Estimates from a network trained on simulations for known or invented materials.

Within ML-r2SCAN shifted to the HSE06 gap with spin–orbit coupling, Zn2Ba2O2TeSe (P3m1) is found to have an estimated absorption edge offset above E_g of 0.97 eV.
Within ML-r2SCAN, Cr2NiGeO6 (R3) is found to have an energy of the lowest non-ferromagnetic order relative to the ferromagnetic state of -31 meV per magnetic atom.
Fe2Ba4LiH13 (P63/mmc) was studied in ML-r2SCAN, where its hole density-of-states effective mass equals 24 mₑ.
Within ML-r2SCAN, AgPu2ScN (P4/mmm) is found to have a DOS at E_F with SOC of 0.9 per eV per atom.